Estimates for ideal, clean interfaces

surrogate r²SCAN+rVV10 run on Im-3m Ta(110) on Fm-3m CoSi2(111) finished: work of interfacial separation = 4.38 J/m^2